Surrogate-model predictions

[estimated r2SCAN+rVV10] rhombohedral NaYS₂ (101̄1) with a B1 LuN (100) overlayer: work of separation per unit area = 0.62 J m⁻²
[estimated r2SCAN+rVV10] trigonal Ge₂As₂Te₅ (0001) with a body-centered cubic V (100) overlayer (remark: this method failed a lab check: work of separation): work of separation per unit area = 2.56 J m⁻²